Formula & Theory & Remark & CBO (barrier for electrons) [eV] \\
\hline
amorphous Si0.6Be0.4O1.6 on Si3Ge & ML-r²SCAN with hybrid band edges & a learned potential made the glass; this method failed a lab check & 3.28 \\
a-P$_{0.9}$Mg$_{0.1}$O$_{2.35}$/3C-SiC stack & ML-r²SCAN with hybrid band edges & a learned potential made the glass; this method failed a lab check & 3.91 \\
a-Zn$_{0.7}$Zr$_{0.3}$O$_{1.3}$/single-layer MoSe$_2$ stack & ML-r²SCAN with hybrid band edges & a learned potential made the glass; this method failed a lab check & 1.01 \\
amorphous Si0.6Mg0.4O1.6 on InGaAs2 & ML-r²SCAN with hybrid band edges & a learned potential made the glass; this method failed a lab check & 3.91 \\
a-Nb$_{0.7}$Si$_{0.3}$O$_{2.35}$/In$_2$AsP stack & ML-r²SCAN with hybrid band edges & a learned potential made the glass; this method failed a lab check & 1.81 \\
a-Si$_{0.9}$Dy$_{0.1}$O$_{1.95}$/Si stack & ML-r²SCAN with hybrid band edges & a learned potential made the glass; this method failed a lab check; 4f levels left out & 2.80 \\
a-Sc$_{0.9}$La$_{0.1}$O$_{0.91}$N$_{0.39}$/Si stack & ML-r²SCAN with hybrid band edges & a learned potential made the glass; this method failed a lab check & 1.18 \\
a-Sc$_{0.8}$Nb$_{0.2}$O$_{1.24}$N$_{0.31}$/Si$_3$Ge stack & ML-r²SCAN with hybrid band edges & a learned potential made the glass; this method failed a lab check & 0.98 \\
a-Ga$_{0.9}$Zn$_{0.1}$O$_{1.45}$/4H-SiC stack & ML-r²SCAN with hybrid band edges & a learned potential made the glass; this method failed a lab check & -1.11 \\
a-Ga$_{0.6}$Y$_{0.4}$O$_{0.91}$N$_{0.39}$/GaN stack & ML-r²SCAN with hybrid band edges & a learned potential made the glass; this method failed a lab check & 0.59 \\
a-La$_{0.9}$N$_{0.1}$O$_{1.6}$/Ge stack & ML-r²SCAN with hybrid band edges & a learned potential made the glass; this method failed a lab check & 2.58 \\
a-Si$_{0.7}$Al$_{0.3}$O$_{1.35}$N$_{0.34}$/single-layer MoSe$_2$ stack & ML-r²SCAN with hybrid band edges & a learned potential made the glass; this method failed a lab check & 2.14 \\
a-Sm$_{0.9}$Zr$_{0.1}$O$_{1.13}$N$_{0.28}$/GaN stack & ML-r²SCAN with hybrid band edges & a learned potential made the glass; this method failed a lab check; 4f levels left out & 0.98 \\
amorphous Al0.8Y0.2O1.5 on monolayer MoS2 & ML-r²SCAN with hybrid band edges & a learned potential made the glass; this method failed a lab check & 2.58 \\
a-Mg$_{0.8}$Ga$_{0.2}$O$_{1.1}$/single-layer WS$_2$ stack & ML-r²SCAN with hybrid band edges & a learned potential made the glass; this method failed a lab check & 2.15 \\
a-Lu$_{0.9}$Al$_{0.1}$O$_{1.09}$N$_{0.27}$/GaN stack & ML-r²SCAN with hybrid band edges & a learned potential made the glass; this method failed a lab check & 1.12 \\